{"compound": "junction between Si1−xGex (x = 0.875) and ZnSe on a (001) GaAs substrate", "method": "ML-HSE06 with spin–orbit coupling", "remark": "this method failed a lab check", "hole barrier from Si0.125Ge0.875 into ZnSe [eV]": 1.44}
{"compound": "CdSb2F12", "space_group": "P-1", "method": "ML-HSE", "electronic contribution to the dielectric constant": 2.14}
{"compound": "Bi (0001)/1L-α-In2Se3 (tetrahedral In down)", "method": "ML-r2SCAN+rVV10 with HSE06 band edges", "remark": "this method failed a lab check", "n-type Schottky barrier height [eV]": 0.32}
{"compound": "MgY on SiGe(110)", "method": "ML-r²SCAN", "interfacial energy [J m⁻²]": -1.27}
{"compound": "a-W54Pd22B24", "method": "ML-r²SCAN", "remark": "a learned potential made the glass", "ΔE_f [eV/atom]": 0.17}
{"compound": "Fe on amorphous HfO2", "method": "ML-r²SCAN", "remark": "a learned potential made the glass; this method failed a lab check", "effective workfunction Φ_eff [eV]": 4.17}
{"compound": "TiAl2 on GaAs(001)", "method": "ML-r2SCAN with HSE06 band edges", "remark": "this method failed a lab check", "n-type Schottky barrier height [eV]": 0.44}
{"compound": "cubic MgNiCuGa", "space_group": "F-43m, no. 216", "method": "ML-r²SCAN", "plasma frequency ω_p [eV]": 7.69}
{"compound": "C13H15N3S", "space_group": "Cc", "method": "ML-r2SCAN, quasi-harmonic to first order", "average linear CTE at 300 K (r2SCAN) [ppm/K]": 23.2}
{"compound": "monoclinic C15H13F (010) surface", "space_group": "Cc, no. 9", "system": "from the bulk band edges", "method": "ML-r²SCAN", "ionization potential [eV]": 5.29}
{"compound": "In0.9375Ga0.0625As/AlAs0.375Sb0.625 on InP(001)", "method": "ML-HSE06 with spin–orbit coupling", "remark": "this method failed a lab check", "electron barrier from In0.9375Ga0.0625As into AlAs0.375Sb0.625 [eV]": 1.08}
{"compound": "monoclinic MgV3Cl8", "space_group": "C2/c, no. 15", "method": "ML-HSE", "electronic contribution to the dielectric constant": 3.13}
{"compound": "GeSiAs2", "space_group": "P3m1", "system": "As on Si's site", "method": "ML-HSE", "remark": "further charges may be stable", "(+/0) thermodynamic transition level above the valence band edge [eV]": 0.47}
{"compound": "I4/mmm MoSi2(101) on R3m InGaZnO4(11-20)", "method": "ML-r2SCAN+rVV10 with HSE06 band edges", "remark": "this method failed a lab check", "n-type Schottky barrier height [eV]": -0.10}
{"compound": "MnNb2N4", "space_group": "I4/mmm", "system": "(114) surface", "method": "ML-r²SCAN", "surface energy σ [J m⁻²]": 1.12}
{"compound": "hexagonal LaTeF", "space_group": "P-6m2, no. 187", "method": "ML-r²SCAN", "electronic contribution to the dielectric constant": 7.15}
{"compound": "rhombohedral Zn2(BO3)Br", "space_group": "R-3c, no. 167", "method": "ML-HSE", "electronic contribution to the dielectric constant": 2.81}
{"compound": "melt-quenched amorphous Si0.71Al0.25La0.04O1.443N0.275", "method": "ML-r²SCAN", "remark": "a learned potential made the glass", "formation energy E_f [eV/atom]": -2.64}
{"compound": "tetragonal YScPa2O8 (001) surface", "space_group": "P4/mmm, no. 123", "method": "ML-r²SCAN", "surface energy σ [J m⁻²]": 1.11}
{"compound": "VSe2/1L-ZrSe2", "method": "ML-r2SCAN+rVV10 with HSE06 band edges", "remark": "this method failed a lab check", "n-type Schottky barrier height [eV]": 0.36}
{"compound": "junction between InxAl1−xP (x = 0.0625) and Ge1−xSnx (x = 0.09375) on a (001) GaAs substrate", "method": "ML-HSE06 with spin–orbit coupling", "remark": "this method failed a lab check", "hole barrier from In0.0625Al0.9375P into Ge0.90625Sn0.09375 [eV]": -1.69}
{"compound": "tetragonal NbV5Mo4", "space_group": "P4/mmm, no. 123", "method": "ML-r²SCAN", "plasma frequency ω_p [eV]": 6.59}
{"compound": "amorphous P81La19 oxide", "method": "ML-r²SCAN", "remark": "a learned potential made the glass", "static dielectric constant": 7.06}
{"compound": "ZrO2 covered by InTi, with 7 O/nm² at the interface", "method": "ML-r²SCAN", "remark": "a learned potential made the glass; this method failed a lab check", "effective workfunction Φ_eff [eV]": 3.90}
{"compound": "cubic BaTaF7", "space_group": "Pa-3, no. 205", "system": "S atom occupying a F lattice site", "method": "ML-HSE", "remark": "further charges may be stable", "(+/0) thermodynamic transition level above the valence band edge [eV]": 3.89}
{"compound": "YMg4Pd", "space_group": "Pmma", "system": "(101) surface", "method": "ML-GGA-PBEsol", "work function Φ [eV]": 3.38}
{"compound": "orthorhombic TlWAsO6", "space_group": "Ima2, no. 46", "system": "vacant O site, at the defect's most favorable μ limit", "method": "ML-r2SCAN with HSE06 band edges", "remark": "further charges may be stable", "formation energy with the Fermi level at midgap [eV]": 0.46}
{"compound": "monoclinic Fe(C4H8O2)Cl2·2H2O (011) surface", "space_group": "P21/c, no. 14", "method": "ML-r2SCAN+rVV10", "surface energy σ [J m⁻²]": 0.21}
{"compound": "tetragonal V4Mo5 (001) surface", "space_group": "I4/mmm, no. 139", "method": "ML-RPBE", "energy of carbon adsorption with the revised Perdew–Burke–Ernzerhof (RPBE) functional [eV]": 0.41}
{"compound": "film of CoAl (110) on Zr-terminated SrZrO3 (010)", "method": "ML-r2SCAN+rVV10", "remark": "this method failed a lab check", "work of interfacial separation per unit area [J m⁻²]": 1.37}
{"compound": "Bi2OS2 (001) [P4/nmm]/GaSb (110) [F-43m] interface", "method": "ML-r2SCAN+rVV10 with HSE06 band edges", "hole barrier from Bi2OS2 into GaSb [eV]": -1.18}
{"compound": "monoclinic IrSbBr6", "space_group": "C2, no. 5", "method": "ML-HSE", "estimated VBM–CBM gap [eV]": 2.40}